Estimated by a model fitted to DFT

α-Al2O3 (R-3c), Sn on Al's site next to a vacancy of O by surrogate HSE06 (remark: shallow levels aren't counted) → transition level above valence band (-2/-3) 7.76 eV
tetragonal SrTiO3 (I4/mcm), B on Ti's site next to a vacancy of O by surrogate HSE06 (remark: shallow levels aren't counted) → transition level above valence band (+2/+1) 0.7 eV
sinoite (Si$_2$N$_2$O), $\mathrm{I_{N}}$-$\mathrm{S_{O}}$ associate by ML-estimated HSE06 (remark: shallow levels aren't counted) → transition level above valence band (+2/0) 3.48 eV
4H-SiC, $\mathrm{Be_{i}}$-$\mathrm{F_{i}}$ associate by ML-estimated HSE06 (remark: shallow levels aren't counted) → transition level above valence band (+1/-1) 2.63 eV
bixbyite Sc$_2$O$_3$, $\mathrm{C_{O}}$-$\mathrm{Cr_{i}}$ associate by ML-predicted HSE06 (remark: shallow levels aren't counted) → transition level above valence band (+4/+2) 2.27 eV
BN (F-43m), Re on B's site next to S on N's site by ML-predicted HSE06 (remark: shallow levels aren't counted) → transition level above valence band (+3/+2) 1.62 eV
cubic BAs, $\mathrm{Mg_{B}}$-$\mathrm{H_{i}}$ associate by estimated HSE06 (remark: shallow levels aren't counted) → transition level above valence band (0/-2) 1.59 eV
2H-WSe$_2$, $\mathrm{Sn_{W}}$-$\mathrm{Zn_{W}}$ associate by ML-estimated HSE06 (remark: shallow levels aren't counted) → transition level above valence band (-2/-3) 1.31 eV
hafnon (HfSiO$_4$), $\mathrm{N_{O}}$-$\mathrm{Zn_{Hf}}$ associate by ML-HSE06 (remark: shallow levels aren't counted) → transition level above valence band (+3/+2) 1.16 eV
Si-I, $\mathrm{S_{Si}}$-$\mathrm{Li_{i}}$ associate by ML-predicted HSE06 (remark: shallow levels aren't counted) → transition level above valence band (+1/0) 1.05 eV
alpha-quartz GeO$_2$ (P3$_1$21), $\mathrm{Al_{Ge}}$-$\mathrm{C_{Ge}}$ associate by ML-estimated HSE06 (remark: shallow levels aren't counted) → transition level above valence band (+1/0) 0.79 eV
m-HfO$_2$, $\mathrm{Te_{O}}$-$\mathrm{Ti_{Hf}}$ associate by ML-predicted HSE06 (remark: shallow levels aren't counted) → transition level above valence band (+2/0) 2.06 eV
HfZrO4 (Pc), B on Zr's site next to Mg on Hf's site, an ordered alloy by ML-HSE06 (remark: shallow levels aren't counted) → transition level above valence band (0/-1) 1.32 eV
zinc-blende GaSb (F-43m), Sn on Ga's site next to a vacancy of Sb by ML-estimated HSE06 (remark: shallow levels aren't counted) → transition level above valence band (+2/0) 0.19 eV
anatase TiO$_2$, $\mathrm{Ag_{Ti}}$-$\mathrm{Cu_{i}}$ associate by ML-estimated HSE06 (remark: shallow levels aren't counted) → transition level above valence band (-1/-2) 2.48 eV
B4 ZnO, $\mathrm{As_{O}}$-$\mathrm{Hf_{Zn}}$ associate by ML-predicted HSE06 (remark: shallow levels aren't counted) → transition level above valence band (+2/+1) 0.56 eV
hexagonal GaN, $\mathrm{Ca_{Ga}}$-$\mathrm{Ti_{Ga}}$ associate by ML-HSE06 (remark: shallow levels aren't counted) → transition level above valence band (+1/0) 0.13 eV
wurtzite AlN (P6$_3$mc), $\mathrm{Cl_{N}}$-$\mathrm{Zn_{Al}}$ associate by ML-estimated HSE06 (remark: shallow levels aren't counted) → transition level above valence band (+1/-1) 5.24 eV
zinc-blende SiGe (F-43m), Cu on Si's site next to interstitial N, an ordered alloy by surrogate HSE06 (remark: shallow levels aren't counted) → transition level above valence band (-1/-2) 0.73 eV
CuAu-I ordered InGaAs$_2$, $\mathrm{Cl_{As}}$-$\mathrm{Co_{i}}$ associate, ordered alloy by surrogate HSE06 (remark: shallow levels aren't counted) → transition level above valence band (+3/+1) 0.15 eV
tetragonal ZrSiO$_4$ (I4$_1$/amd), $\mathrm{As_{Si}}$-$\mathrm{Mo_{Si}}$ associate by surrogate HSE06 (remark: shallow levels aren't counted) → transition level above valence band (+3/+2) 2.72 eV
alpha-BeO, $\mathrm{V_{O}}$-$\mathrm{Fe_{i}}$ associate by estimated HSE06 (remark: shallow levels aren't counted) → transition level above valence band (+5/+4) 0.76 eV
zincblende ZnS (F$\bar{4}$3m), $\mathrm{Ba_{Zn}}$-$\mathrm{Cu_{i}}$ associate by ML-predicted HSE06 (remark: shallow levels aren't counted) → transition level above valence band (+2/+1) 0.34 eV
monoclinic ZrO2 (P21/c), I on O's site next to Si on Zr's site by ML-predicted HSE06 (remark: shallow levels aren't counted) → transition level above valence band (+5/+3) 0.28 eV